Values estimated by a neural network for possibly hypothetical materials (not simulated directly):

amorphous Si₂₇.₂K₇.₈Zr₂.₂O₆₂.₈ by ML-r²SCAN with HSE06's shift (remark: a learned potential made the glass; this method failed a lab check) -> predicted Tauc band gap 5.99 eV
amorphous La₂₁.₅Ti₁₁.₃Y₄.₉O₆₂.₃ by ML-r²SCAN with HSE06's shift (remark: a learned potential made the glass; this method failed a lab check) -> predicted Tauc band gap 4.68 eV
amorphous Si₂₆.₇B₈O₆₅.₃ by ML-r²SCAN with HSE06's shift (remark: a learned potential made the glass; this method failed a lab check) -> predicted Tauc band gap 8.22 eV
amorphous Hf₁₆W₁₁.₉Al₁.₈O₇₀.₃ by ML-r²SCAN with HSE06's shift (remark: a learned potential made the glass; this method failed a lab check) -> predicted Tauc band gap 4.19 eV
amorphous Nb₂₇.₇Al₁.₂O₇₁.₁ by ML-r²SCAN with HSE06's shift (remark: a learned potential made the glass; this method failed a lab check) -> predicted Tauc band gap 4.15 eV
amorphous Si–Al–Zr–O–N (28.4 at.% Si, 6.4 at.% Al, 2.6 at.% Zr, 44.4 at.% O and 18.1 at.% N) by ML-r²SCAN with HSE06's shift (remark: a learned potential made the glass; this method failed a lab check) -> predicted Tauc band gap 4.40 eV
amorphous Sb86Zr7P7 oxide by ML-r²SCAN with HSE06's shift (remark: a learned potential made the glass; this method failed a lab check) -> predicted Tauc band gap 3.23 eV
amorphous Ba₃₄.₇Y₁₂.₂O₅₃.₁ by ML-r²SCAN with HSE06's shift (remark: a learned potential made the glass; this method failed a lab check) -> predicted Tauc band gap 3.84 eV
amorphous Hf–Nb–O–N (25.3 at.% Hf, 11.4 at.% Nb, 32.3 at.% O and 31.1 at.% N) by ML-r²SCAN with HSE06's shift (remark: a learned potential made the glass; this method failed a lab check) -> predicted Tauc band gap 2.99 eV
amorphous Zr87Al13 oxide by ML-r²SCAN with HSE06's shift (remark: a learned potential made the glass; this method failed a lab check) -> predicted Tauc band gap 5.14 eV
amorphous InSiAs (atomic ratio In:Si:As = 29:15:56) by ML-r²SCAN with HSE06's shift (remark: a learned potential made the glass; this method failed a lab check) -> predicted Tauc band gap 0.96 eV
amorphous As27Nb8Te65 by ML-r²SCAN with HSE06's shift (remark: a learned potential made the glass; this method failed a lab check) -> predicted Tauc band gap 0.71 eV
amorphous Nb41Bi31Ta28 oxide by ML-r²SCAN with HSE06's shift (remark: a learned potential made the glass; this method failed a lab check) -> predicted Tauc band gap 4.00 eV
amorphous Si59B28Al13 oxide by ML-r²SCAN with HSE06's shift (remark: a learned potential made the glass; this method failed a lab check) -> predicted Tauc band gap 7.57 eV
amorphous La₂₀.₆Hf₁₂.₅Ti₃.₇O₆₃.₂ by ML-r²SCAN with HSE06's shift (remark: a learned potential made the glass; this method failed a lab check) -> predicted Tauc band gap 4.75 eV
amorphous Ti₂₈.₅B₃Nb₂O₆₆.₅ by ML-r²SCAN with HSE06's shift (remark: a learned potential made the glass; this method failed a lab check) -> predicted Tauc band gap 4.01 eV